Values estimated by a neural network

monoclinic MgHg2Te3 (Cc) by ML-r2SCAN -> isotopically pure average lattice thermal conductivity at 300 K (r2SCAN, BTE) 0.53 W/m·K
tetragonal ordered BeGe0.5Si0.5As2 (I-4), P_Si defect by ML-r2SCAN with HSE06 band edges (remark: further charges may be stable) -> charge-state transition level (0/+) referenced to the VBM 1.14 eV
monoclinic LiEuZnF6 (P21/m) by ML-HSE06 -> predicted E_gap 4.61 eV
orthorhombic TaCrRu (Amm2) by ML-r2SCAN -> plasma frequency 2.17 eV
orthorhombic Sm3GeN (Pnma), (0 1 1) face by ML-r2SCAN -> r²SCAN ΔE_ads(F) -3.47 eV
rhombohedral SrNi2TeO6 (R3), O_i defect, growth conditions most conducive to defect formation by ML-r2SCAN with HSE06 band edges (remark: further charges may be stable) -> E_form (E_F at midgap) 2.74 eV
monoclinic Sc2CuS4 (P21/c) by ML-r2SCAN (remark: without LO-TO splitting) -> ω_max(Γ) 387 cm⁻¹
BaTm2NiO5 (Immm), (001) surface by ML-r2SCAN+U (remark: 4f levels left out) -> ionization energy 4.12 eV
tetragonal CaPd6Bi (P4/mmm) by ML-r2SCAN -> compression modulus 126 GPa
cubic ZnGa6SiAs8 (F-43m), Ge_As defect, growth conditions most conducive to defect formation by ML-r2SCAN with HSE06 band edges (remark: further charges may be stable) -> E_form (E_F at midgap) 0.25 eV
film of Sn(100) on CaF2(111) by ML-r2SCAN+rVV10 with HSE06 band edges -> n-SBH 3.91 eV
β-Ga2O3/β-AlGaO3 interface, strained to β-Ga2O3 (−201) by an ML model of a dielectric-dependent hybrid with spin–orbit coupling (remark: this method failed a lab check) -> hole barrier from β-Ga2O3 into β-AlGaO3 0.18 eV
tetragonal Yb2InGe2 (P4/mbm) by ML-r2SCAN -> direction-averaged coefficient of linear thermal expansion (CLTE) at 300 K 15.6 ppm/K
hexagonal Ti (P63/mmc), dilute Al dopant by ML-r2SCAN -> solution energy relative to the elemental solute -1.01 eV
ScTa2C3 (P63/mmc), (10-10) surface by ML-r2SCAN -> vacuum work function 3.76 eV
rhombohedral WTeO6 (R-3), (11-20) face by an ML model of the study of adsorption in HSE06+D4 (starting from r2SCAN's structures) -> HSE06-D4 adsorption energy of NH3 -1.59 eV